Estimates, from a fitted model

For each compound: ML-estimated static dielectric constant; ML-estimated thermal conductivity [W/m·K]; ML-estimated mean atomic volume [Å³]; ML-estimated bandgap [eV]
LiMgNbO4 = 12.5, 2.8, 10.82, 4.47
Ca5Sb3NbO15 = 20.4, 2.1, 12.48, 4.10
Pd3SCl10 = 5.4, 1.5, 25.0, 1.97
K2MgP4H8O16 = 5.5, 1.2, 11.44, 7.21
Li2Mo2O7 = 9.3, 2.2, 12.95, 3.54
Nb2Ti3S11 = 69, 3.4, 19.58, 0.58
Ca2Mn0.99Co0.01GaO5.05 = 13.3, 4.2, 12.25, 1.93
EuBiS3 = 28.3, 1.1, 24.4, 1.04
Sr0.1Ba1.9ZnGe2O7 = 8.9, 2.2, 16.12, 5.00
K0.95Rb0.05Cl = 4.78, 4.1, 31.6, 8.32
Ho2O2(SeO4) = 12.7, 3.5, 12.48, 4.78
Nb2Cd4O9 = 17.6, 2.6, 12.76, 3.52
BaZn(WO4)2 = 12.3, 1.8, 13.76, 3.96
InSiS3 = 12.8, 1.6, 22.2, 2.43
Ti0.38La1.62O3 = 23.9, 2.2, 15.81, 3.89
BaNaPO4 = 10.4, 1.8, 13.96, 7.06